Estimated by a model fitted to DFT

monoclinic HfO2 in P21/c, tantalum substituting for hafnium next to a lithium atom at an interstitial site by ML-estimated HSE06 (remark: shallow levels aren't counted) -> transition level above valence band (+2/+1) 4.24 eV
ZrO2, As(O) diffusing via V(O) with charge +1, monoclinic by ML-predicted HSE06 -> migration barrier 2.64 eV
wurtzite GaN in P63mc, nearest-neighbor pair of Y replacing a Ga atom and Fe at a Ga site by surrogate HSE06 -> pair binding energy at total charge 0 0.07 eV
4H-SiC, Fe_i-H_i complex by surrogate HSE06 -> pair binding energy (Fe_i(+1) + H_i(+1) → Fe_i–H_i(+2)) 0.02 eV
wurtzite AlN in P63mc, Mg_Al substitutional defect next to a single Na interstitial by estimated HSE06 (remark: shallow levels aren't counted) -> +1/0 level relative to the VBM 0.2 eV
θ-Al2O3, first-neighbour pair formed by substitutional Si on the Al site and Sc at a site normally held by Al by surrogate HSE06 -> binding energy of the -1 complex 0.63 eV
hexagonal GeO2, Se on the O site next to a N_i interstitial by surrogate HSE06 -> energy lowering upon pairing, Se_O(0) + N_i(+1) → Se_O–N_i(+1) 0.69 eV
wurtzite ZnO, single Mn atom replacing Zn with the I-on-O substitution as its nearest neighbour by surrogate HSE06 -> binding energy (positive if they attract) (I_O(+1) + Mn_Zn(+1) → I_O–Mn_Zn(+2)) -0.06 eV